compound; symmetry; theory; result
monoclinic Bi2AsSe2; #12; ML-r²SCAN+rVV10; hole mass 0.33 m_e
monoclinic AgHSO4; #14; ML-r²SCAN; hole mass 6.1 m_e
Cs2K6RbZn3H15; P3; ML-r²SCAN; hole mass 3.8 m_e
tetragonal Sc5CuSe4S4; #111; ML-r²SCAN+rVV10; hole mass 1.09 m_e
orthorhombic YPO4; #62; ML-r²SCAN+rVV10, averaged at 300 K; mean hole mass 3.3 mₑ
triclinic GeMnV4O12; #1; ML-r²SCAN+U; hole mass 9.7 m_e
Cu2MgSiSe2H2; Fmm2; ML-r²SCAN; hole mass 0.75 m_e
monoclinic NbRbOBr4; #5; ML-r²SCAN+rVV10; hole mass 2.36 m_e
monoclinic AlIrSrO6; #12; ML-r²SCAN; hole mass 5.1 m_e
monoclinic LiCsC2O4F2·2H2O; #14; ML-r²SCAN+rVV10; hole mass 22.5 m_e
orthorhombic AlGd3O6; #36; ML-r²SCAN+U; hole mass 2.66 m_e
triclinic ReZrHf14O32; #1; ML-r²SCAN; hole mass 15.8 m_e
Ba3SeO6; R-3; ML-r²SCAN; hole mass 5.0 m_e
monoclinic Ba3B6O13H2; #7; ML-r²SCAN; hole mass 11.5 m_e
monoclinic Bi2TeS2; #14; ML-r²SCAN+rVV10; hole mass 0.75 m_e
KNaMnO2; Cccm; ML-r²SCAN+U; hole mass 10.9 m_e